# Approximate values from a learned model for real and hypothetical materials (not first-principles results)

K₂BaSrSi₃As₃ (space group P1) was studied in ML-r²SCAN+rVV10 shifted to the HSE06 gap, where its direct optical absorption coefficient α at λ = 589 nm equals 13.2 per μm.

Within ML-r²SCAN shifted to the HSE06 gap, Cu₂BaF₈ (copper barium fluoride) (space group P2₁/c) is found to have a direct optical absorption coefficient α at λ = 589 nm of 0.0 per μm.

C₁₃H₁₃F₃Ag₂O₄Ge (space group P1̄) was studied in ML-r²SCAN+rVV10 shifted to the HSE06 gap, where its direct optical absorption coefficient α at λ = 589 nm equals 0.0 per μm.

Within ML-r²SCAN+rVV10 shifted to the HSE06 gap, Ta3ICl12F2 (space group I4/m) is found to have a direct optical absorption coefficient α at λ = 589 nm of 0.0 per μm.